Si12H6N2O4Pb (space group Pmn21); ML-r2SCAN; band gap Eg neglecting spin-orbit coupling (r2SCAN): 1.8 eV
PtCa₂Se (space group #160); ML-r2SCAN; band gap Eg neglecting spin-orbit coupling (r2SCAN): 1.2 eV
Zn₄Ti₃ZrN₈ (space group #115); ML-r2SCAN; band gap Eg neglecting spin-orbit coupling (r2SCAN): 1.8 eV
K5TlS4 (space group P21/m); ML-r2SCAN; band gap Eg neglecting spin-orbit coupling (r2SCAN): 2.0 eV